Estimates from a network trained on simulations for possibly hypothetical materials (not calculations)

| compound | symmetry | system | theory | remark | transition level ε(+/0) measured from the VBM [eV] |
|---|---|---|---|---|---|
| Ba4Sb6O19 | I23, cubic | K replacing Ba (K_Ba) | ML-r2SCAN with HSE06 band edges | further charges may be stable | 0.27 |
| CaSiTeO6 | P312, trigonal | Te self-interstitial (Te_i) | ML-r2SCAN with HSE06 band edges | further charges may be stable | 3.49 |
| Mn3Sb2S6 | Cmc2_1, orthorhombic | S antisite on the Mn site (S_Mn) | ML-r2SCAN with HSE06 band edges | further charges may be stable | 0.45 |
| Sr2Sn | Pnma, orthorhombic | H at an interstitial site (H_i) | ML-HSE06 | further charges may be stable | 0.24 |